Estimates, from a fitted model

Columns: ML-estimated fundamental gap [eV]; ML-estimated bulk modulus B [GPa]; ML-estimated volume per atom V₀ [Å³]; ML-estimated θ_D [K]
YBS0.8Se0.2O2 is 3.57 71 16.82 345
CsSbTe1.6P0.4 is 0.93 13 40.4 110
AlSI (space group Pmmn) is 4.06 15 30.6 169
Zn0.95Cd0.05Te is 2.23 50 28.3 221
Ba5B3O9F0.85H0.15 is 5.45 70 15.88 291
MnSr2Ge2SeS6 is 2.78 44 24.8 259
BiAg2V2YbSe9 is 0.36 47 23.9 173
ytterbium zinc sulfide (Yb2ZnS4) is 2.57 73 22.8 265
HgIn4As4Se is 0.25 56 28.0 209
Mg5Sb8Se17 is 1.09 30 26.5 195
Sm2Se0.05S2.95 is 2.65 80 22.8 294
CrBa2AsSe5 is 1.10 37 27.3 199
Eu1.83Nb14.6Ta0.4O32 is 0.58 170 12.26 501
Zn0.2Ga0.8Sb0.66Se0.34 is 1.02 58 26.4 268
barium thallium copper sulfide (BaTl1.85Cu0.15S2) is 1.62 29 29.1 153
K2HgSn2Te6 is 1.01 16 35.9 124
C0.9Ag0.1F4 is 4.61 8 12.86 206
BiNaTeSe is 0.37 34 29.4 186
cesium yttrium cadmium sulfide (CsYCdS3) is 3.25 30 28.0 209
SrAsO3F is 5.14 68 14.36 361
Hg3In4SeS8 is 1.78 47 24.5 187
BaCsPS4 is 3.96 20 29.4 180
rubidium cesium erbium oxide (Rb0.96Cs0.04ErO2) is 5.47 90 16.82 351
NbTl2AgSe4 (space group Fddd) is 1.67 23 28.2 126
GaTa4S1.2Se6.8 is 0.13 90 21.1 225
rubidium cesium vanadium chloride (RbCs2VCl6) is 2.54 16 31.3 156
rubidium neodymium manganese sulfide (RbNdMnS3) is 2.25 36 26.7 230
CuIn0.92Ga0.08S2 (space group I-42d) is 1.53 68 21.0 279
Co2O6SbSr is 1.84 110 12.52 401
rubidium gadolinium zinc telluride (RbGdZnTe3) is 2.04 22 34.4 153
CaGa2Te4 is 1.01 28 31.0 179
GaP0.93Bi0.07 is 1.84 80 20.9 400